Neural-network predictions for known or invented materials.

Task: estimate the ML-r²SCAN+rVV10 result for monolayer PtSe2 supported on Ni(110).
Answer: unrelaxed work of adhesion 1.9 J m⁻²

Task: estimate the ML-r²SCAN+rVV10 result for monolayer α-In2Se3 (octahedral In down) on Sb(01-12).
Answer: unrelaxed work of adhesion 0.4 J m⁻²